Estimates, from a fitted model

Columns: ML-estimated melting point [K]; ML-estimated bulk modulus [GPa]; ML-estimated Debye θ [K]; ML-estimated rigidity modulus [GPa]
Cd2SnCl6: 646 25 172 10.3
Al2Fe intermetallic: 1501 130 596 89
strontium indium sulfide (SrIn4S7): 1316 55 247 23.9
Ru2AsSi3: 1602 170 477 99
Mg6S5: 1932 68 489 40.3
PdIr intermetallic: 2052 270 360 120
scandium cobalt silicide (ScCo3Si9): 1534 150 643 96
rhodium nitride (RhN): 1704 290 457 105
Ce2Ga: 1183 40 183 21.9
Cu12As4Se13: 818 38 177 13.2
Gd2Ge3Co: 1575 90 302 53
rubidium lanthanum silver iodide (Rb9La3Ag2I20): 810 12 111 6.1
Ag2ZnGeSe4: 1082 51 197 16.9
BrO: 270 9 139 5.8
Ti15In2O8: 2013 170 463 76
KLaSiS4: 1355 27 241 15.0